- orthorhombic GeHgLi₂S₂Se₂ (Fmm2, #42): ML-r²SCAN with spin–orbit coupling linear-in-k valence-band spin-splitting parameter 0.2044 eV Å
- orthorhombic F₆KNaSn (Pna2₁, #33): ML-r²SCAN with spin–orbit coupling linear-in-k valence-band spin-splitting parameter 0.0559 eV Å
- monoclinic BaCuLaSe₂Te (P2₁, #4): ML-r²SCAN with spin–orbit coupling linear-in-k valence-band spin-splitting parameter 0.1366 eV Å
- C8H6Cl2Cu2I4 (P21/c): ML-r²SCAN with spin–orbit coupling linear-in-k valence-band spin-splitting parameter 0.0000 eV Å
- cubic F₆K₂ScTl (Fm3̄m, #225): ML-r²SCAN with spin–orbit coupling linear-in-k valence-band spin-splitting parameter 0.0000 eV Å
- monoclinic Ga₂O₆Sr₃ (P2₁, #4): ML-r²SCAN with spin–orbit coupling linear-in-k valence-band spin-splitting parameter 0.0716 eV Å
- cubic O₆Ra₃Te (Fm3̄m, #225): ML-r²SCAN with spin–orbit coupling linear-in-k valence-band spin-splitting parameter 0.0000 eV Å
- triclinic As₂Ca₉O₃₂Sr₃V₆ (P1̄, #2): ML-r²SCAN with spin–orbit coupling linear-in-k valence-band spin-splitting parameter 0.0000 eV Å
- monoclinic BiCdF₅ (C2/c, #15): ML-r²SCAN with spin–orbit coupling linear-in-k valence-band spin-splitting parameter 0.0000 eV Å
- C4H8KFN8 (P-1): ML-r²SCAN with spin–orbit coupling linear-in-k valence-band spin-splitting parameter 0.0000 eV Å
- monoclinic AgBr₂CdF (P2₁/m, #11): ML-r²SCAN with spin–orbit coupling linear-in-k valence-band spin-splitting parameter 0.0000 eV Å
- K6Zr4Cu2Cl9F17 (Pc): ML-r²SCAN with spin–orbit coupling linear-in-k valence-band spin-splitting parameter 0.0716 eV Å
- ZrP2WN2O15 (P-1): ML-r²SCAN with spin–orbit coupling linear-in-k valence-band spin-splitting parameter 0.0000 eV Å
- orthorhombic Cs₂K₃Na₃Rb₄S₄Te₂ (Ibam, #72): ML-r²SCAN with spin–orbit coupling linear-in-k valence-band spin-splitting parameter 0.0000 eV Å
- monoclinic InO₇P₂Rb (P2₁/c, #14): ML-r²SCAN with spin–orbit coupling linear-in-k valence-band spin-splitting parameter 0.0000 eV Å
- monoclinic AsGa₂La₄N₅ (C2/c, #15): ML-r²SCAN with spin–orbit coupling linear-in-k valence-band spin-splitting parameter 0.0000 eV Å